According to ML-r2SCAN+U+rVV10, Cl6 Li2 Mn1 Tl1 (R3̄, #148) has a formation energy with spin-orbit coupling of -1.58 eV/atom.
According to ML-DFT (r2SCAN), Cu9Hg4Au3 (P-3m1) has a formation energy with spin-orbit coupling of 0.09 eV/atom.